Source of all values: a machine-learned model estimating the named method's output, not calculations or measurements. Some random noise has been added.

Here the pair binding energy (neutral defects, isolated defects minus complex) for N on C's site next to Pt on Si's site in 4H-SiC (P63mc) is given by estimated HSE06 as 3.75 eV.
If estimated r2SCAN is used for an extra Pd atom between lattice sites at the buried interface of TiRh3-covered SiGe(110) (remark: an idealized interface), the resulting segregation energy (dopant energy at the best interface site minus that inside the semiconductor) is -1.5 eV.
Using estimated r2SCAN, we find that the relaxed separation work for Ru(0001) deposited over 10.3 atoms/nm² of B on B-terminated ZrB2(0001) (remark: not checked against measurements) is 3.3 J/m^2.
Result for the Ba_Si-Pd_Si associate in 3C-SiC (No. 216), estimated HSE06 level, complex binding energy for neutral defects (positive if bound): 0.68 eV.
If estimated HSE06 is used for the Ta_i defect trapped by the As2V cluster in germanium (remark: all defects neutral), the resulting interstitial-to-cluster binding energy is about 2.7 eV.
The estimated HSE06 data give the attachment energy (one extra neutral interstitial joining a neutral cluster, positive if bound) for a single InV defect in diamond-cubic germanium with interstitial Mo attached as about 2.1 eV.
With exchange and correlation described by estimated r2SCAN, the segregation energy (final minus initial energy as the dopant leaves the semiconductor interior for the best interface site) for the C_Si substitutional defect at the a-Ga0.7La0.3O1.5/Si(001) interface (remark: an idealized interface; a learned potential made the glass) is -0.78 eV.
If estimated HSE06 is used for a single Co interstitial bound to the vacancy-centred S3V cluster in diamond cubic elemental silicon (Fd-3m), the resulting interstitial binding energy (relative to the existing neutral cluster and a distant neutral interstitial, positive if bound) is 1.5 eV.
